Surrogate-model predictions

Task: estimate the ML-predicted HSE06 result for La at a Hf site paired with Na at a Hf site in m-HfO2.
Answer: binding energy associated with La_Hf(0) + Na_Hf(0) → La_Hf–Na_Hf(0) 0.99 eV

Task: estimate the ML-estimated HSE06 result for the first-neighbour pair formed by an interstitial N atom and the Na-on-Al substitution in wurtzite AlN.
Answer: E_B (neutral) 3.25 eV